Approximate values: calculated results with some random noise added.

For the complex formed by substitutional F on the O site and substitutional Sr on the Hf site (FO–SrHf) in HfO4Zr (Pc, ordered alloy phase), approximate HSE06 gives the binding energy for Fermi energy at mid-gap (energy released on pairing) as about 0.8 eV.
Q: What is the approximate HSE06 E_mig for 3D diffusion for P interstitial migration in zinc blende BN (F-43m, q=+1) (remark: At the highest saddle the closed shell isn't the lowest electronic state)? A: about 4.07 eV.
Going by approximate HSE06, the binding energy for neutral pair from neutral constituents (energy released on pairing) for Be on Ga's site next to C on O's site in beta-Ga2O3 (C2/m) should be 0.8 eV.
For the InAs/InPSb (37.5% Sb) interface, strained to InAs (001), the conduction band step from InAs to InP0.625Sb0.375 expected from approximate HSE06+SOC is 0.45 eV.
When Si on Hf's site next to Sr on Hf's site in HfO2 (Pca21) is treated with approximate r2SCAN, the metastable (-/2-) defect level above the top of the valence band is about 1.1 eV.
According to approximate PBE0, the binding energy for Si_{Hf}^0 + H_{i}^- → (Si_{Hf}-H_{i})^- (energy released on pairing) for Si on Hf's site next to interstitial H in HfZrO4 (Pc, an ordered alloy) equals about 1.51 eV.
For Se for Si in plane 2 (site 2, with 4 Si as neighbours) at a contact of amorphous Ni0.50Si0.50 on Si, sample 4, approximate r²SCAN (VASP, unrelaxed, k points: 4) gives the segregation energy relative to the bulk as -1.32 eV.
Property: E_mig for 3D diffusion; system: vacancy-mediated Fe diffusion on the Ga sublattice in GaSb (q=-3, unpaired electrons: 5); approximate r2SCAN value: about 1.33 eV.
